Estimates from a network trained on simulations for materials that may not exist (not calculations)

LiAl3Si2Cl18 in P-3m1 | ML-r²SCAN | bulk modulus 8.0 GPa
HN<sub>2</sub>Ta<sub>2</sub>Ti in P-3m1, trigonal | ML-GGA-PBEsol | bulk modulus 291 GPa
Cu<sub>2</sub>Pd<sub>5</sub>Si in Pbam, orthorhombic | ML-r²SCAN | bulk modulus 179 GPa
NaSc3In4SbS7 in P-4m2 | ML-r²SCAN | bulk modulus 55 GPa